# Approximate values from a learned model

BiGaO3 (R3c), interstitial Ga | ML-DD-RSH-CAM (remark: further charges may be stable) | transition level ε(+1/0) measured from the VBM: 4.2 eV
ZnSiN2 (Pna21), point defect N_{Si} | ML-r2SCAN with HSE06 band edges (remark: further charges may be stable) | transition level ε(+1/0) measured from the VBM: 2.2 eV
In2SiO5 (Cmcm), point defect S_{O} | ML-hybrid DFT (HSE06) (remark: further charges may be stable) | transition level ε(+1/0) measured from the VBM: 1.2 eV
H2SiCO (Pnma), point defect Vac_{C} | ML-r2SCAN+rVV10 with HSE06 band edges (remark: further charges may be stable) | transition level ε(+1/0) measured from the VBM: 2.0 eV
Zn4BaO5 (I-4m2), point defect Rh_{O} | ML-r2SCAN with HSE06 band edges (remark: further charges may be stable) | transition level ε(+1/0) measured from the VBM: 1.3 eV
RhPS (Pbca), point defect Si_{P} | ML-r2SCAN with HSE06 band edges (remark: further charges may be stable) | transition level ε(+1/0) measured from the VBM: 0.2 eV
SiSe2 (Ibam), point defect F_{Se} | ML-hybrid DFT (HSE06) (remark: further charges may be stable) | transition level ε(+1/0) measured from the VBM: 1.2 eV
HfTiO4 (P2/c), interstitial H | ML-hybrid DFT (HSE06) (remark: further charges may be stable) | transition level ε(+1/0) measured from the VBM: 3.9 eV
ordered Mg0.25Zn0.75S (I-42m), point defect Zn_{S} | ML-hybrid DFT (HSE06) (remark: further charges may be stable) | transition level ε(+1/0) measured from the VBM: 2.2 eV
Mg3MoN4 (Pmn21), Al on Mg's site | ML-r2SCAN with HSE06 band edges (remark: further charges may be stable) | transition level ε(+1/0) measured from the VBM: 3.4 eV
SnO2 (P42/mnm), N on O's site | ML-r2SCAN with HSE06 band edges (remark: further charges may be stable) | transition level ε(+1/0) measured from the VBM: 0.5 eV
WP2Se7 (Pmc21), point defect W_{i} | ML-r2SCAN with HSE06 band edges (remark: further charges may be stable) | transition level ε(+1/0) measured from the VBM: 0.9 eV
BaSr2Ta3Cu4As9Ru2 (P212121), point defect Vac_{As} | ML-r2SCAN+rVV10 with HSE06 band edges (remark: further charges may be stable) | transition level ε(+1/0) measured from the VBM: 0.6 eV
CsAs2Se3 (Pnma), point defect F_{Se} | ML-DD-RSH-CAM (remark: further charges may be stable) | transition level ε(+1/0) measured from the VBM: 1.5 eV
V2Sr2O7 (C2/m), point defect N_{O} | ML-r2SCAN with HSE06 band edges (remark: further charges may be stable) | transition level ε(+1/0) measured from the VBM: 1.6 eV
Ga7AlO12 (P-1), S on O's site | ML-hybrid DFT (HSE06) (remark: further charges may be stable) | transition level ε(+1/0) measured from the VBM: 1.3 eV
ThOS (P4/nmm), S on O's site | ML-r2SCAN with HSE06 band edges (remark: further charges may be stable) | transition level ε(+1/0) measured from the VBM: 0.1 eV
Ba2InGaO5 (Imma, orthorhombic), praseodymium-on-indium substitution | ML-hybrid DFT (HSE06) (remark: further charges may be stable; 4f levels left out) | transition level ε(+1/0) measured from the VBM: 0.1 eV
NbBeKO4 (Pna21), point defect Ba_{O} | ML-hybrid DFT (HSE06) (remark: further charges may be stable) | transition level ε(+1/0) measured from the VBM: 4.6 eV
SnIn2O5 (Cmcm), point defect Ni_{Sn} | ML-r2SCAN with HSE06 band edges (remark: further charges may be stable) | transition level ε(+1/0) measured from the VBM: 0.9 eV
Pt2TlS3 (P-3m1), point defect As_{S} | ML-hybrid DFT (HSE06) (remark: further charges may be stable) | transition level ε(+1/0) measured from the VBM: 0.2 eV
double perovskite TiZnLa2O6, point defect Vac_{O} | ML-r2SCAN with HSE06 band edges (remark: further charges may be stable) | transition level ε(+1/0) measured from the VBM: 3.3 eV
C12H26N6O8 (P-1), point defect N_{C} | ML-DD-RSH-CAM (remark: further charges may be stable) | transition level ε(+1/0) measured from the VBM: 2.8 eV
Ba2AsF7 (C2/c), point defect H_{i} | ML-r2SCAN with HSE06 band edges (remark: further charges may be stable) | transition level ε(+1/0) measured from the VBM: 3.8 eV